tetragonal AlPt$_{2}$O$_{6}$ in P4$_{2}$/mnm, #136 was studied in ML-r2SCAN, where its shear modulus equals 107 GPa.
Within ML-r2SCAN+rVV10, GeSiSe glass (atomic ratio Ge:Si:Se = 25:16:59) (remark: a learned potential made the glass) is found to have a formation energy of -0.25 eV/atom.
Within ML-r2SCAN+rVV10 with HSE06 band edges, R-3m CdCl2(0001) on P42/nmc ZrO2(001) is found to have a valence offset (film less substrate) of -0.05 eV.
Li on Sr's site in SrAl2O4 in P21 was studied in ML-DD-RSH-CAM (remark: further charges may be stable), where its transition level above valence band (+1/0) equals 1.08 eV.
the CaHfO$_{3}$/LaSc$_{0.5}$Al$_{0.5}$O$_{3}$ heterojunction, pseudomorphic on SrZr$_{0.5}$Sn$_{0.5}$O$_{3}$(001) was studied in an ML model of a dielectric-dependent hybrid with spin–orbit coupling (remark: this method failed a lab check), where its electron barrier from the first layer into the second equals -0.01 eV.
Within ML-r2SCAN, orthorhombic gadolinium oxycarbonate (131) in Cmcm, #63 is found to have an ionization potential of 6.12 eV.
Within ML-r2SCAN with HSE06 band edges, indium-site cobalt in orthorhombic strontium indium sulfide in Pnma, #62 (in the growth that favours it most) (remark: further charges may be stable) is found to have a formation energy with Fermi level in mid gap of 0.95 eV.
Within ML-r2SCAN, trigonal BaSiP$_{2}$O$_{8}$ in P3m1, #156 is found to have a predicted band gap of 5.99 eV.
Within ML-r2SCAN+rVV10, SiTeSeS glass (atomic ratio Si:Te:Se:S = 8:34:7:51) (remark: a learned potential made the glass) is found to have a formation energy of -0.05 eV/atom.
Indium-site magnesium in orthorhombic In$_{2}$BaSe$_{4}$ in Fddd, #70 was studied in ML-r2SCAN+rVV10 with HSE06 band edges (remark: further charges may be stable), where its transition level above valence band (0/-1) equals 0.53 eV.
Within ML-r2SCAN+rVV10 with HSE06 band edges, the Y(0001)–ML MoSe$_{2}$ interface (remark: this method failed a lab check) is found to have an electron barrier of 0.71 eV.
Nb$_{17.8}$Y$_{15.1}$O$_{67.1}$ glass was studied in ML-r2SCAN with HSE06's shift (remark: a learned potential made the glass; this method failed a lab check), where its predicted Tauc gap equals 4.45 eV.
monoclinic CrLiF$_{4}$ in P2$_{1}$/c, #14 was studied in ML-r2SCAN+U, where its electron effective mass equals 3.0 m_e.
HfIr3 on H-terminated diamond(001) was studied in ML-r2SCAN with HSE06 band edges (remark: this method failed a lab check), where its electron barrier equals 4.66 eV.
trigonal Cu$_{2}$V$_{3}$Ba$_{3}$O$_{9}$ in P-3m1, #164 was studied in ML-r2SCAN+U, where its mean linear thermal expansion at 300 K equals 11.4 ppm/K.
amorphous As10Ga8Te42Se40 was studied in ML-r2SCAN+rVV10 (remark: a learned potential made the glass), where its density equals 5.10 g/cm³.